# Values estimated by a neural network for known or invented materials (not first-principles results)

Q: What does ML-r²SCAN with HSE06 band edges give for GaAs(100) with a BaSi overlayer (remark: this method failed a lab check)?
A: The electron injection barrier is 0.48 eV.

Q: What does ML-r²SCAN with HSE06 band edges give for RhAs on GaN(10-10) (remark: this method failed a lab check)?
A: The electron injection barrier is 1.19 eV.

Task: estimate the ML-r²SCAN with HSE06 band edges result for CdTe(001) with a ScAg overlayer (remark: this method failed a lab check).
Answer: electron injection barrier 0.16 eV

Task: estimate the ML-r²SCAN with HSE06 band edges result for c-BN(110) with a RhGa overlayer (remark: this method failed a lab check).
Answer: electron injection barrier 2.68 eV

Q: What does ML-r²SCAN with HSE06 band edges give for InAlP2(001) with a VRh overlayer (remark: this method failed a lab check)?
A: The electron injection barrier is 1.04 eV.

Task: estimate the ML-r²SCAN with HSE06 band edges result for BeTe(110) with a PtSn2 overlayer (remark: this method failed a lab check).
Answer: electron injection barrier 1.81 eV

Q: What does ML-r²SCAN with HSE06 band edges give for InGaP2(110) with a ScGa2 overlayer (remark: this method failed a lab check)?
A: The electron injection barrier is 0.69 eV.

Task: estimate the ML-r²SCAN with HSE06 band edges result for ZrGe on GaAs(001) (remark: this method failed a lab check).
Answer: electron injection barrier 0.56 eV

Q: What does ML-r²SCAN with HSE06 band edges give for YZn on GaN(10-10) (remark: this method failed a lab check)?
A: The electron injection barrier is 0.88 eV.

Q: What does ML-r²SCAN with HSE06 band edges give for c-BN(110) with a CaSi overlayer (remark: this method failed a lab check)?
A: The electron injection barrier is 1.76 eV.

Q: What does ML-r²SCAN with HSE06 band edges give for β-Ga2O3(100) with an ErZn12 overlayer (remark: this method failed a lab check; 4f levels left out)?
A: The electron injection barrier is 0.21 eV.

Task: estimate the ML-r²SCAN with HSE06 band edges result for SiGe(110) with a FeB4 overlayer (remark: this method failed a lab check).
Answer: electron injection barrier 0.65 eV